## C12H14ClPr5O2S (P-1)
ML-r²SCAN+rVV10 results
hole mass: 4.6 m_e

## TeSO<sub>4</sub> (No. 9), oxygen-site vacancy
ML-DD-RSH-CAM results
remark: further charges may be stable
transition level above valence band (+1/0): 2.62 eV

## Re<sub>6</sub>MoMn (No. 139), (114)-oriented surface
ML-r2SCAN results
adsorption energy of H2O by r2SCAN: -0.69 eV

## Ge<sub>16</sub>HF<sub>31</sub> (No. 1), at T = 300 K
ML-r2SCAN results
isotopically pure lattice thermal conductivity: 0.58 W/(m K)

## GeSbO<sub>3</sub>(AsO<sub>4</sub>) (No. 2), (01-1)-oriented surface, from the bulk band edges
ML-r²SCAN+rVV10 results
ionization energy: 9.31 eV

## β-Al1.5In0.5O3/β-AlIn0.5Ga0.5O3 on β-AlIn0.25Ga0.75O3(001)
an ML model of a dielectric-dependent hybrid + SOC results
remark: this method failed a lab check
hole barrier from the first layer into the second: -0.30 eV

## scheelite-type HfGeO<sub>4</sub>(001) covered by Ni(111)
ML-r²SCAN+rVV10 with HSE06 band edges results
electron barrier: 2.09 eV

## Pd<sub>5</sub>Au<sub>4</sub>Al (No. 65)
ML-PBEsol results
formation energy: -0.33 eV per atom

## K<sub>9</sub>Mo<sub>2</sub>WF<sub>24</sub> (No. 6)
ML-HSE06 results
electronic permittivity: 2.07

## Hf<sub>3</sub>AlN(010) [Cmcm] on CaF<sub>2</sub>(111) [Fm-3m]
ML-r²SCAN+rVV10 with HSE06 band edges results
remark: this method failed a lab check
electron barrier: 1.93 eV

## monolayer GaSe on TiN(110)
ML-r²SCAN+rVV10 with HSE06 band edges results
remark: this method failed a lab check
electron barrier: 0.90 eV

## SrU<sub>2</sub>S<sub>6</sub> (No. 162)
ML-r²SCAN and r²SCAN+rVV10 results
static dielectric constant: 13.9

## LaPtZn<sub>3</sub> (No. 63)
ML-r2SCAN results
predicted band gap: 0.00 eV

## amorphous SiO<sub>2</sub>/HfO<sub>2</sub> with a mixed-oxide dipole layer (75% Sc, 25% Ge)
ML-r2SCAN results
remark: a learned potential made the glass; this method failed a lab check; the HfO2 is largely crystalline
threshold shift: -0.119 V

## La<sub>2</sub>Zn<sub>7</sub>Sn (No. 115), (210)-oriented surface
ML-r2SCAN results
work function: 3.76 eV

## Ti<sub>2</sub>Cu<sub>3</sub> in contact with BeTe(110)
ML-r2SCAN results
interface energy: 0.36 J/m²

## Mg<sub>2</sub>GeAs<sub>2</sub>Se (No. 119)
ML-HSE06 results
predicted band gap: 0.84 eV

## Ba<sub>7</sub>Ni<sub>4</sub> (No. 12), (10-1)-oriented surface
ML-PBEsol results
surface energy: 0.30 J/m²

## CrO<sub>2</sub>(100) [P4<sub>2</sub>/mnm] deposited on TaAs<sub>2</sub>(20-1) [C2/m], coincidence cell 2
ML-r²SCAN+rVV10 results
remark: this method failed a lab check
work of separation: 1.72 J/m²

## berlinite-type GaPO<sub>4</sub>(01−12) covered by Sr(111)
ML-r²SCAN+rVV10 with HSE06 band edges results
electron barrier: 1.67 eV

## LaCdAl (Pnma), Cd and Al on each other's sites, charge: 0
ML-r2SCAN results
energy to exchange two nearby atoms: 0.13 eV

## TlIn<sub>2</sub>I<sub>3</sub> (No. 164)
ML-HSE06, on the structure from r²SCAN+rVV10 results
electronic permittivity in HSE06: 6.91

## Sr<sub>2</sub>Sn(001) [Pnma] deposited on ThOTe(001) [P4/nmm]
ML-r²SCAN+rVV10 results
remark: this method failed a lab check
work of separation: 0.66 J/m²

## C(100) [Fd-3m]/ScPO<sub>4</sub>(110) [I4<sub>1</sub>/amd] heterostructure
ML-r²SCAN+rVV10 with HSE06 band edges results
valence offset (film less substrate): 3.38 eV

## chromium trioxide (No. 14), (102)-oriented surface, from the bulk band edges
ML-r2SCAN results
ionization energy: 8.86 eV

## YAsSe<sub>3</sub> (No. 11), yttrium-site vacancy, defect formation energy minimized over growth conditions
ML-r²SCAN+rVV10 with HSE06 band edges results
remark: further charges may be stable
formation energy with Fermi level in mid gap: 1.15 eV

## ordered Hf<sub>2</sub>Ga<sub>0.5</sub>Al<sub>0.5</sub> (No. 124)
ML-r2SCAN results
plasma frequency: 3.54 eV

## Ca3ZnHg2Te4S2 (P21/c)
ML-HSE06+D3 results
predicted band gap: 1.77 eV

## amorphous phosphorus lithium boron oxide (Li/(P+Li+B) = 0.28, B/(P+Li+B) = 0.15)
ML-r2SCAN results
remark: a learned potential made the glass
static dielectric constant: 5.22

## K<sub>2</sub>AgSb (No. 63), tungsten substitutional on antimony, defect formation energy minimized over growth conditions
ML-r²SCAN+rVV10 with HSE06 band edges results
remark: further charges may be stable
formation energy with Fermi level in mid gap: 4.17 eV

## BaTe (Fm-3m), Te migration by the interstitial mechanism, path: the easiest
ML-HSE06 on a learned potential's paths results
migration barrier: 0.18 eV

## double-layer GaGeSe<sub>3</sub>
ML-r²SCAN+rVV10 results
remark: this method failed a lab check
work of separation: 0.260 J/m²